Task: estimate the ML-r2SCAN meta-GGA result for the interface between largely disordered Ni3Zr and ZrO2 (remark: a learned potential made the glass; this method failed a lab check).
Answer: eWF 3.8 eV

Q: What does ML-r2SCAN meta-GGA give for the interface between crystalline Ag3Ta and HfSiO4 (remark: a learned potential made the glass; this method failed a lab check)?
A: The eWF is 4.2 eV.

Q: What does ML-r2SCAN meta-GGA give for the interface between Pt3Ca and HfO2 (remark: a learned potential made the glass; this method failed a lab check)?
A: The eWF is 4.0 eV.

Task: estimate the ML-r2SCAN meta-GGA result for the interface between crystalline WAlN2 and ZrO2, with 4.5 O/nm² at the interface (remark: a learned potential made the glass; this method failed a lab check).
Answer: eWF 4.1 eV

Task: estimate the ML-r2SCAN meta-GGA result for the interface between crystalline Ir3Pt and Al2O3 (remark: a learned potential made the glass; this method failed a lab check).
Answer: eWF 5.5 eV

Task: estimate the ML-r2SCAN meta-GGA result for the interface between largely disordered NbHf and ZrO2, with 4.5 O/nm² at the interface (remark: a learned potential made the glass; this method failed a lab check).
Answer: eWF 3.6 eV

Q: What does ML-r2SCAN meta-GGA give for the interface between crystalline W3Os and HfO2 (remark: a learned potential made the glass; this method failed a lab check)?
A: The eWF is 4.2 eV.

Task: estimate the ML-r2SCAN meta-GGA result for ScGa on amorphous SiO2 (remark: a learned potential made the glass; this method failed a lab check).
Answer: eWF 3.6 eV